According to ML-r²SCAN, the (110) surface of MoPt6In (P4/mmm) has a surface energy of 1.80 J/m2. At the ML-r²SCAN with HSE06 band edges level, Sc on Ni's site in Ti8NiPt8Ge8 (F-43m) (in the growth that favours it most) (remark: further charges may be stable) shows a formation energy with Fermi level in mid gap of 1.49 eV. At the ML-r²SCAN+U+rVV10 level, orthorhombic TlMoBr₂Cl₄ (No. 31) shows a predicted band gap of 0.71 eV. According to ML-r²SCAN with HSE06 band edges, Ca₅Ge₃ on an AlN(0001) substrate (remark: this method failed a lab check) has an electron barrier of 2.04 eV.